Output of a DFT surrogate for possibly hypothetical materials (not calculations):

niobium zirconium silicon oxynitride glass (Nb0.69Zr0.23Si0.08O1.764N0.387) | ML-r2SCAN+rVV10 (remark: a learned potential made the glass) | Young's modulus: 107 GPa
amorphous Hf52Sn25Lu23 oxide | ML-r2SCAN+rVV10 (remark: a learned potential made the glass) | Young's modulus: 135 GPa